Surrogate-model predictions

CsCl-type HoHg(100)/bcc Nb(110) interface by estimated r2SCAN+rVV10 -> separation work 3.04 J m-2
Pm-3m TiIr3(111) on Imm2 Cu2GeTe3(121) by estimated r2SCAN+rVV10 -> separation work 2.65 J m-2
cubic V3Sn(100)/bcc W(100) interface by estimated r2SCAN+rVV10 -> separation work 5.66 J m-2
orthorhombic RuB2(001)/orthorhombic FeAl3Si2(110) interface by estimated r2SCAN+rVV10 -> separation work 3.67 J m-2
hexagonal WC(10-11)/monoclinic HfTe3(001) interface by estimated r2SCAN+rVV10 -> separation work 1.98 J m-2
P42/mnm IrO2(101) on Pnma PdGe(111) by estimated r2SCAN+rVV10 -> separation work 2.28 J m-2
cubic MgAu(110)/hexagonal Cd(0001) interface by estimated r2SCAN+rVV10 -> separation work 1.35 J m-2
Pd(111)/Ni2B(112) by estimated r2SCAN+rVV10 (remark: this method has passed no lab check, and failed one on pairs that react) -> ideal work of separation (W_sep) 4.07 J m-2
antiperovskite Sr3BiN(110)/orthorhombic RuP2(010) interface by estimated r2SCAN+rVV10 -> separation work 1.18 J m-2
orthorhombic CrB(111)/hexagonal Hf(10-10) interface by estimated r2SCAN+rVV10 -> separation work 4.76 J m-2
tetragonal Mo2B(101)/defect chalcopyrite ZnAl2Se4(100) interface by estimated r2SCAN+rVV10 (remark: this method failed a lab check: work of separation) -> separation work 1.56 J m-2
cubic ScSe(100)/perovskite CaSnO3(001) interface by estimated r2SCAN+rVV10 (remark: this method failed a lab check: work of separation) -> separation work 2.45 J m-2
P-6m2 NbN(10-10) on P63/mmc AlTi4N3(0001) by estimated r2SCAN+rVV10 -> separation work 4.97 J m-2
bcc Nb(100)/hcp Lu(10-10) interface by estimated r2SCAN+rVV10 -> separation work 3.22 J m-2
tetragonal InBi(102)/orthorhombic SrZnO2(100) interface by estimated r2SCAN+rVV10 (remark: this method failed a lab check: work of separation) -> separation work 0.77 J m-2
tetragonal Nb4N5(100)/B27-TiB(210) interface by estimated r2SCAN+rVV10 -> separation work 2.94 J m-2
hexagonal CaP(10-10)/cubic SrTiO3(110) interface by estimated r2SCAN+rVV10 -> separation work 1.41 J m-2
hexagonal Zr(10-11)/orthorhombic FeSe2(001) interface by estimated r2SCAN+rVV10 (remark: this method failed a lab check: work of separation) -> separation work 3.5 J m-2
Al3Sc(111)/SrO(110) by estimated r2SCAN+rVV10 (remark: this method failed a lab check: a work of adhesion's change between two substrates) -> ideal work of separation (W_sep) 1.68 J m-2
β′-NbRu(111)/tetragonal WSi2(001) interface by estimated r2SCAN+rVV10 -> separation work 4.88 J m-2
P-31m Ta2N(11-2-1) on Pnnm CuSe2(010) by estimated r2SCAN+rVV10 -> separation work 2.78 J m-2
antiperovskite Ti3AlN(110)/body-centered tetragonal In(110) interface by estimated r2SCAN+rVV10 -> separation work 2.95 J m-2
cubic Ir(111)/cubic ScB12(100) interface by estimated r2SCAN+rVV10 -> separation work 4.75 J m-2
cubic ScAs(100)/hexagonal NiSb(10-11) interface by estimated r2SCAN+rVV10 -> separation work 1.65 J m-2
cubic NiAl(111)/monoclinic TaSe3(10-1) interface by estimated r2SCAN+rVV10 -> separation work 1.07 J m-2
tetragonal Sn(110)/rhombohedral CdCN2(11-20) interface by estimated r2SCAN+rVV10 (remark: this method failed a lab check: work of separation) -> separation work 0.68 J m-2
P-6m2 MoC(10-10) on I-42d CuBSe2(110) by estimated r2SCAN+rVV10 (remark: this method failed a lab check: work of separation) -> separation work 1.49 J m-2
CuAu(101)/MgTiO3(0001) by estimated r2SCAN+rVV10 (remark: this method failed a lab check: a work of adhesion's change between two substrates) -> ideal work of separation (W_sep) 0.81 J m-2
hexagonal WS2(0001)/monoclinic Sr2B2O5(001) interface by estimated r2SCAN+rVV10 -> separation work 0.39 J m-2
Pnma Cr3C2(100) on P4/mmm FePt(100) by estimated r2SCAN+rVV10 -> separation work 5.83 J m-2
ε-Cu15Si4(100)/anti-Ruddlesden-Popper Ca4P2O(001) interface by estimated r2SCAN+rVV10 (remark: this method failed a lab check: work of separation) -> separation work 1.69 J m-2
cubic Ir(100)/rhombohedral KSmS2(0001) interface by estimated r2SCAN+rVV10 (remark: this method failed a lab check: work of separation) -> separation work 0.5 J m-2